Estimates for ideal, clean interfaces

Compound	Method	Remark	Result
Pm-3m ZrRu(100) on P21/c Pt5Se4(001)	surrogate r²SCAN+rVV10	-	work of interfacial separation 3.35 J/m2
Pd3Te2(021) on Tl(10-10)	surrogate r²SCAN+rVV10	-	work of interfacial separation 1.42 J/m2
TiN(001) on Li3PO4(010) (lithiophosphate structure)	surrogate r²SCAN+rVV10	this method failed a lab check: a work of adhesion's change between two substrates	work of separation (WoS) 0.69 J/m2
I4/mmm ZrAl3(001) on P31c Ge3N4(10-10)	surrogate r²SCAN+rVV10	this method failed a lab check: work of separation	work of interfacial separation 2.67 J/m2